# Approximate values from a learned model for real and hypothetical materials

formula & space group & method & Im ε_inter at ħω = 1.5 eV \\
\hline
MgGaIrPd & F-43m & ML-DFT-r2SCAN & 18 \\
Y3ScPt4 & #47 & ML-DFT-r2SCAN & 10 \\
La2Zn4In3Si & #115 & ML-DFT-r2SCAN & 29 \\
Li2Ca3Rh6 & #51 & ML-DFT-r2SCAN & 25 \\
Mn2IrAl & #31 & ML-DFT-r2SCAN & 25 \\
Nb9Al2ZnRu & #20 & ML-DFT-r2SCAN & 40 \\
Sc6Sn2PbN3 & #164 & ML-r2SCAN+rVV10 & 19 \\
Ni5O & #15 & ML-DFT-r2SCAN & 28 \\
La2AgGa3B4 & #115 & ML-DFT-r2SCAN & 25 \\
Zr13Te18 & #162 & ML-DFT-r2SCAN & 13 \\
Cu2IrO4 & #139 & ML-DFT-r2SCAN & 5.4 \\
PtIr2Au & #12 & ML-DFT-r2SCAN & 40 \\
Ba3TiGa4 & Pmmn & ML-DFT-r2SCAN & 20 \\
Ca3In2Si3 & Cmcm & ML-DFT-r2SCAN & 17 \\
Pt7Al & Fm-3m & ML-DFT-r2SCAN & 28 \\
Ag2InSn6 & Immm & ML-DFT-r2SCAN & 38 \\
CaAlZn4 & Pmma & ML-DFT-r2SCAN & 34 \\
SrSc5As2Pd3Au5 & P2/m & ML-DFT-r2SCAN & 17 \\
Ti2NbPt9 & Pm & ML-DFT-r2SCAN & 34 \\
La2AsSe & #141 & ML-r2SCAN+rVV10 & 0.58 \\
Sm3Hf4V4Bi6Ru8 & #156 & ML-DFT-r2SCAN & 25 \\
LuZn12 & #139 & ML-DFT-r2SCAN & 30 \\
TmAuZn3 & #107 & ML-DFT-r2SCAN & 17 \\
Ta4MnC5 & P63/mmc & ML-DFT-r2SCAN & 27 \\